Estimates, from a fitted model

# ML-estimated fundamental band gap [eV]
Cs2RuF6: 2.17
Cr2FeTe0.24O3.76: 2.05
ZnCdGeSe4 (space group Ama2): 2.09
Sr2.85Ba0.15Bi1.06N0.97O0.05: 0.88
Cs2SnBr0.12Cl5.88: 4.54
Rb10Cd4Ge4S17: 3.05
RbLiHf2S5: 2.05
Si0.49Sn0.51P2: 1.25
BaTbAuSe3: 1.93
KAg3S2: 1.29
ScAg(PtSe3)2: 0.68
CuAlBr3.76Ti0.24: 2.51
Ag3SBr0.57I0.43: 1.03
RbNa0.06Cu0.94ZrSe3: 0.92
PtSb0.2P0.8As: 0.37
GaTm4SbS9: 2.10